Machine-learning estimates, not calculations

* AlN, P substituting Al and migrating via a Al vacancy with charge -1, wurtzite: surrogate r2SCAN migration energy 3.06 eV